Estimates, from a fitted model

Columns: ML-estimated E_g [eV]; ML-estimated volume per atom [Å³/atom]; ML-estimated hardness [gigapascals]; ML-estimated melting point [kelvin]; ML-estimated incompressibility [gigapascals]
CuGe(BO3)2 = 3.43 9.3 11.5 1334 127
Zr$_{0.98}$Ba$_{0.02}$S$_2$ = 1.82 23 2.47 1695 37.0
NaHf$_3$Cl$_{13}$ = 4.95 27 1.17 765 15.0
Ga$_{1.65}$Cu$_{0.6}$S$_{2.4}$ = 2.43 19.8 4.03 1410 76
Nb$_2$Tl$_{3.95}$Al$_{0.05}$S$_{11}$ [P-1] = 1.74 26 1.10 888 22.3
LaNi1.88Rb0.12H7Li = 1.83 8.9 3.59 917 59
Li$_2$Be$_3$SnN$_4$ = 3.16 9.1 9.8 1621 128
BiYbO$_3$ = 3.29 14.5 6.2 1882 105
Li$_{0.2}$Na$_{0.8}$BTe$_2$ = 1.80 27 1.78 808 22.7
Al$_2$GaAg$_3$Hg$_2$S$_8$ = 2.08 22 2.00 1178 57
NaVC$_2$O$_6$ = 2.59 10.4 4.94 1158 70
NaTb$_5$S$_8$ = 2.49 22 3.79 1826 78
CdGeSe$_3$ = 2.02 26 1.93 965 36.6
SbPRu [Pmn2$_1$] = 0.60 17.6 8.2 1484 145
TmP2TbO8 = 7.94 12.0 7.4 1866 145
CaCu$_2$Se$_2$ = 2.04 19.6 1.73 1447 66
Ag3PSe4 = 1.60 24 1.22 896 40.3
Si$_{0.1}$Ti$_{0.9}$O$_2$ = 3.29 11.1 9.0 1812 188
Rb$_2$Te$_{0.99}$Se$_{0.01}$I$_6$ = 1.38 43 0.68 797 13.8
Nb2Ga2SiSe6 = 0.95 23 3.30 1214 44.5
PPtS = 1.22 17.0 7.1 1334 127
TmAgW$_2$O$_8$ = 3.42 12.7 4.94 1414 122
Ba0.7Pb0.3Se = 1.74 33 1.46 1557 38.2
As$_3$Se$_2$NO$_{11}$ = 4.24 13.7 4.00 760 41.5
Pb0.95Cd0.05Se = 0.26 29 0.52 1294 51
Na$_2$BaW$_2$O$_8$ = 4.51 15.0 3.32 1261 49.8
LiBa$_4$InSe$_6$ = 2.52 30 2.21 1532 40.4
SrAg2P2S6 = 2.79 22 1.83 1009 35.6
Sn$_{0.82}$Ca$_{0.18}$S = 1.19 24 1.13 1122 42.1
Sb$_{0.58}$Ta$_{0.42}$Se$_2$ = 0.84 25 1.35 1083 34.3
CsSc$_7$S$_{11}$ = 1.87 22 3.86 1856 63
KY$_{0.95}$Sc$_{0.05}$S$_2$ = 3.90 25 2.13 1878 47.5